1. Mg2TeSe in I-42d, F on Se's site: ML-r2SCAN+rVV10 with HSE06 band edges (remark: further charges may be stable) transition level above valence band (0/-1) 2.55 eV
2. monolayer MoSi2N4 on Sn(100): ML-r2SCAN+rVV10 with HSE06 band edges (remark: this method failed a lab check) electron barrier 0.44 eV
3. Al3InP in P-6m2, No. 187: ML-r2SCAN+rVV10 estimated band gap 0.00 eV
4. Rb4HgGa12Ge6P4 in I-43m, temperature: 300: ML-r2SCAN mean lattice thermal conductivity with one isotope of each element at 300 K by the Boltzmann equation in r2SCAN 3.5 W/(m K)
5. Cu(HSO4)2·H2O in P21/c, No. 14: ML-r2SCAN+rVV10 hole mass 11.8 m_e
6. Ba2PtS3 in Immm, No. 71, (011) face: ML-r2SCAN+rVV10 surface energy 0.63 J/m2
7. amorphous As32Ga9Se32Te27: ML-HSE06 (remark: a learned potential made the glass) estimated gap without tail states 1.66 eV
8. 1L BiOI/VTe2: ML-r2SCAN+rVV10 with HSE06 band edges (remark: this method failed a lab check) electron barrier 0.05 eV
9. Ba4CuScSe2Te4 in Cmcm, No. 63: ML-HSE06 with spin-orbit coupling where it matters, averaged at 300 K mean hole mass in HSE06 0.58 mₑ
10. BaMgZn in C2/m, No. 12, (101) face: ML-r2SCAN work function 2.59 eV
11. Cu4Hf2Sc3 in C2/m, No. 12: ML-r2SCAN plasma frequency 2.77 eV
12. MgSe2(100) covered by CuAl(001): ML-r2SCAN+rVV10 with HSE06 band edges (remark: this method failed a lab check) electron barrier 1.74 eV
13. LuTaO4 (lutetium tantalate) in P2/c, No. 13, F incorporated on the O sublattice (F_O): ML-r2SCAN with HSE06 band edges (remark: further charges may be stable) transition level above valence band (+1/0) 4.63 eV
14. crystalline Ni3Pb–HfO2 interface: ML-r2SCAN (remark: a learned potential made the glass) unrelaxed work of separation 0.71 J/m²
15. ZrTh2B6C3 in P6/mmm: ML-r2SCAN energy of formation -0.64 eV/atom
16. glassy Hf30.5Y7.5Si1.6O30.2N30.2: ML-r2SCAN with HSE06's shift (remark: a learned potential made the glass; this method failed a lab check) estimated Tauc gap 3.28 eV
17. NbBO4(110) covered by Ti(0001): ML-r2SCAN+rVV10 with HSE06 band edges (remark: this method failed a lab check) electron barrier 0.44 eV
18. InMg4Ti in P4/mmm, No. 123: ML-r2SCAN plasma frequency 3.64 eV
19. Tc3Ru–Al2O3 interface: ML-r2SCAN (remark: a learned potential made the glass; this method failed a lab check) effective work function 4.26 eV
20. La2O5Th in Pnma, No. 62, (001) face: ML-r2SCAN surface energy 0.90 J/m2
21. GaPdS in P63/mmc, No. 194: ML-r2SCAN phonon-limited resistivity at 300 K 45.7 μΩ cm
22. CaGa2Sn in P4/mmm, No. 123: ML-r2SCAN shear modulus 24.1 GPa
23. Ag2Ta in Pnma, No. 62: an ML model of the bands' velocities (r2SCAN, with PBEsol's spin-orbit correction) plasma energy in r2SCAN 4.14 eV
24. AgNi3Sr2Te4 in P-4m2, No. 115: ML-r2SCAN estimated band gap 0.00 eV